Estimates, from a fitted model

Table. ML-estimated lattice thermal conductivity [W m⁻¹ K⁻¹].
HoSb2Pd2, 1.86
HoCo3Sn2 (P6/mmm), 4.22
PbBiSeS, 0.58
Cr0.49Nb0.51As2, 9.3
AlGeTe3, 1.52
P2Au (P21/c), 2.61
SrCuMg, 2.20
CrPS3, 4.85
Ce0.91Fe3.9Sb11.97Ru0.1, 1.51
Ca0.5Mg0.5S, 8.5
Bi3GeSbO7, 0.82
OsGe0.2Sb2S0.8, 1.89
NiGeSe, 5.5
EuGe2As2, 2.90
Ta0.89Fe1.11P, 13.1
HfMg2P2, 5.6
Ba3LaScS6, 1.14
MgTi0.75Zr0.25Ni2Sb2, 2.84
CoSi0.95Ge0.05, 7.8
KNbSnS5, 1.03
GaIr2Nb, 5.6
Rb4BaS3, 1.32
Hf2In8Se, 1.46
MnNi2S4, 7.2
BaSb3, 0.64
Ga4Se3, 2.28
Ba3Ge4Ir6O23 (P-62m), 3.77
TaTiGe, 12.0
Sc0.39Yb0.61AuIn, 2.84
K3GaAs2, 0.82
ZrCo0.8Ir0.2Sb, 10.2